formula; functional; remark; per-atom formation energy [eV/atom]
non-crystalline Te0.44Se0.43As0.13; ML-r2SCAN+rVV10; a learned potential made the glass; 0.1
amorphous W76Mo24; ML-DFT-r2SCAN; a learned potential made the glass; 0.4
non-crystalline Zr0.71Sr0.15Mg0.11Hf0.03O1.74; ML-r2SCAN+rVV10; a learned potential made the glass; -3.6
non-crystalline Sb0.36Te0.34As0.17Bi0.13; ML-r2SCAN+rVV10; a learned potential made the glass; 0.0
non-crystalline Si0.63H0.16O0.11N0.1 (2.371 g/cc); ML-r2SCAN+rVV10; a learned potential made the glass; -0.4
non-crystalline Ga0.84In0.1W0.06Ox; ML-r2SCAN+rVV10; a learned potential made the glass; -2.0
non-crystalline Al0.46Si0.4Hf0.14O1.77; ML-r2SCAN+rVV10; a learned potential made the glass; -3.2
amorphous Fe53Si30P17; ML-DFT-r2SCAN; a learned potential made the glass; -0.1